Learned estimates of DFT results for materials that may not exist (not simulated directly)

When orthorhombic Ca₁₀Mg₉Rh (Pnma) is calculated with ML-DFT (r2SCAN), the ε_2 at 633 nm is 7.8.
When tetragonal Ca₂SnS₄ (I4̄2d) is calculated with ML-DFT (r2SCAN), the vibrational contribution to the free energy at 1000 K is -375 meV atom⁻¹.
We ran ML-r2SCAN+rVV10 on rhombohedral CsNaTlSb (R3m) and found that its atomization energy per atom with SOC is 2.08 eV/atom.
When triclinic C₁₆H₁₃ClO₃ (P1̄) is calculated with ML-DFT (r2SCAN), the estimated direct-gap volume deformation potential a_V is 1.03 eV.
We ran ML-r2SCAN+rVV10 on the monoclinic C₁₂H₈BaN₁₀(203̄) surface (C2/m) and found that its directionally averaged tensile surface stress is 0.11 N/m.
When triclinic Mn₁₀Al₄ZnPt (P1̄) is calculated with ML-DFT (r2SCAN), the atomization energy per atom with SOC is 3.56 eV/atom.
When trigonal CdPdF₆ (P3̄1c) is calculated with ML-r2SCAN+rVV10, the conduction-band effective mass parallel to the ab plane is 4.6 mₑ.
When KBa3SbO6 (R-3c) is calculated with ML-r2SCAN shifted to the HSE06 gap, the Δn (long-wavelength limit) is 0.0152.